Estimates, from a fitted model

# ML-estimated band gap [electronvolts]; ML-estimated atomic volume [Å³ per atom]
Rb0.95Cs0.05Cl is 8.29, 36.2
HoTl0.3Na0.7S2 is 2.97, 23.6
Zn0.1Be0.9O is 8.28, 7.52
In2CoSe4 is 1.32, 25.9
Li2Sm2Ti3O10 is 3.50, 11.43
Sb1.92In0.08Se3 is 1.08, 27.3
HgIn2PbS5 is 1.81, 23.2
Na2SnI5.8Cl0.2 is 1.59, 39.7
Ti2Mo(SrO2)6 is 1.31, 13.50
HgSi2(SN)2 is 2.99, 17.08
Li13VSn3O15 is 3.83, 9.55
Sr(BF4)F is 10.86, 12.55
Cd11.04Mg0.96Ge17B8O58 is 4.43, 11.32
Si0.985P0.015O2 is 8.22, 13.08
Rb6NbO5Br is 3.67, 25.0
K0.05Rb1.95PdCl6 is 1.96, 27.0
Na0.5SnPd0.175Pb1.575S4 is 1.35, 24.5
CaLaAlO4 is 5.71, 12.39
Cu1.6Ag0.4GeTe3 is 0.32, 27.0
Li0.02In3Cu0.98Te5 is 0.85, 32.6
K2Sn0.4Cd0.6S2O6 is 4.52, 16.10
RbY(MoO3)2 is 0.95, 12.79
NaGePS4 is 2.81, 23.6
SnSe0.86S1.14 (#164) is 1.67, 24.1
Cu1.84Li0.16ZnGeSe4 is 1.40, 21.8
Te0.57Mo0.43Se2 is 0.99, 26.3
LaO6ScSe (#149) is 4.54, 13.12
Cd0.9Hg0.1Te0.9Se0.1 is 1.06, 33.0
Fe2.2Co0.8O4 is 1.74, 10.43
SnSe0.98S0.02 is 0.88, 26.7
SiS0.02O1.98 is 8.39, 13.15
Gd0.98Eu0.02H3O3 is 5.71, 8.96